# Neural-network predictions for real and hypothetical materials (not first-principles results)

| Crystal | Space group | Functional | Predicted band-gap energy [eV] |
|---|---|---|---|
| SrAg₂AsAuS₆ | C222, orthorhombic | an ML model of an optimally tuned hybrid with spin-orbit coupling | 1.63 |